Estimated by a model fitted to DFT

Crystal & Space group & Case & Theory & Result \\
\hline
monoclinic hafnium(IV) oxide & - & Ba-vacancy pair (Ba$_{Hf}$–v$_{Hf}$) & ML-estimated hybrid DFT (HSE06) & complex binding energy (neutral pair from neutral constituents, energy cost of separating the pair) 2.66 eV \\
bixbyite In2O3 & Ia-3 & Cu on In's site next to Ga on In's site & ML-estimated hybrid DFT (HSE06) & complex binding energy (Cu$_{In}$[0] + Ga$_{In}$[0] ⇌ (Cu$_{In}$–Ga$_{In}$)[0], energy cost of separating the pair) 0.11 eV \\
theta-Al2O3 & C2/m & B on Al's site next to S on O's site & surrogate hybrid DFT (HSE06) & complex binding energy (neutral pair from neutral constituents, energy cost of separating the pair) 0.9 eV \\
2H-MoS2 & P63/mmc & Te on S's site next to interstitial Cl & ML-hybrid DFT (HSE06) & complex binding energy (E$_{F}$ at the CBM, energy cost of separating the pair) 0.08 eV \\
monoclinic zirconium(IV) oxide & - & Sr-vacancy pair (Sr$_{Zr}$–v$_{Zr}$) & surrogate hybrid DFT (HSE06) & complex binding energy (Fermi level at the host's own trapped hole's level, energy cost of separating the pair) 1.32 eV \\
4H-carborundum & P6$_{3}$mc & Be-H pair (Be$_{C}$–H$_{i}$) & ML-hybrid DFT (HSE06) & complex binding energy (Be$_{C}$[−2] + H$_{i}$[+1] ⇌ (Be$_{C}$–H$_{i}$)[−1], energy cost of separating the pair) 2.71 eV \\
alpha-quartz SiO2 & P3221 & F on O's site next to I on O's site & ML-predicted hybrid DFT (HSE06) & complex binding energy (F$_{O}$[−1] + I$_{O}$[0] ⇌ (F$_{O}$–I$_{O}$)[−1], energy cost of separating the pair) 1.23 eV \\
gallium mononitride & - & S-F pair (S$_{N}$–F$_{i}$) & estimated hybrid DFT (HSE06) & complex binding energy (neutral pair from neutral constituents, energy cost of separating the pair) 3.19 eV \\
magnesium monoxide & - & Ga-Zr pair (Ga$_{Mg}$–Zr$_{Mg}$) & surrogate hybrid DFT (HSE06) & complex binding energy (neutral pair from neutral constituents, energy cost of separating the pair) 1.17 eV \\
beta-gallium sesquioxide & C2/m & C-W pair (C$_{Ga}$–W$_{Ga}$) & ML-estimated hybrid DFT (HSE06) & complex binding energy (neutral pair from neutral constituents, energy cost of separating the pair) 0.44 eV \\
aluminium nitride & - & As-Be pair (As$_{N}$–Be$_{Al}$) & surrogate hybrid DFT (HSE06) & complex binding energy (As$_{N}$[0] + Be$_{Al}$[−1] ⇌ (As$_{N}$–Be$_{Al}$)[−1], energy cost of separating the pair) 0.61 eV \\
2H-tungsten(IV) sulfide & P6$_{3}$/mmc & Se-H pair (Se$_{S}$–H$_{i}$) & ML-predicted hybrid DFT (HSE06) & complex binding energy (Se$_{S}$[0] + H$_{i}$[+1] ⇌ (Se$_{S}$–H$_{i}$)[+1], energy cost of separating the pair) 0.12 eV \\
gallium monoarsenide & - & Sc-Na pair (Sc$_{Ga}$–Na$_{i}$) & ML-hybrid DFT (HSE06) & complex binding energy (Sc$_{Ga}$[0] + Na$_{i}$[+1] ⇌ (Sc$_{Ga}$–Na$_{i}$)[+1], energy cost of separating the pair) 0.1 eV \\
zinc monoxide & - & complex formed by P at the O position and a vanadium interstitial defect & surrogate hybrid DFT (HSE06) & complex binding energy (P$_{O}$[0] + vanadium$_{i}$[+3] ⇌ (P$_{O}$–vanadium$_{i}$)[+3], energy cost of separating the pair) 1.04 eV \\
monoclinic ordered Hf$_{0.5}$Zr$_{0.5}$O$_{2}$ & Pc & F-Zn pair (F$_{O}$–Zn$_{Hf}$), atomically ordered alloy & ML-predicted hybrid DFT (HSE06) & complex binding energy (F$_{O}$[+1] + Zn$_{Hf}$[−2] ⇌ (F$_{O}$–Zn$_{Hf}$)[−1], energy cost of separating the pair) 0.84 eV \\
monoclinic indium gallium zinc oxide & P2/m & Ge-Ti pair (Ge$_{Ga}$–Ti$_{In}$), atomically ordered alloy & estimated hybrid DFT (HSE06) & complex binding energy (Ge$_{Ga}$[+1] + Ti$_{In}$[+1] ⇌ (Ge$_{Ga}$–Ti$_{In}$)[+2], energy cost of separating the pair) -0.27 eV \\